{"formula": "Ba4KNa7O32P8Zn4", "sg": "P1", "xc": "ML-DFT-r2SCAN", "formation energy [eV atom⁻¹]": -2.6}
{"formula": "CaLiSb(110) slab", "sg": "F-43m", "xc": "ML-DFT-r2SCAN", "ionization potential (IP) [eV]": 4.2}
{"formula": "Be2N2Sr", "sg": "P63/mmc", "xc": "ML-DFT-HSE06", "formation energy [eV atom⁻¹]": -0.9}
{"formula": "AlSe4Ti2", "sg": "Fd-3m", "xc": "ML-DFT-HSE06", "estimated bandgap [eV]": 0.8}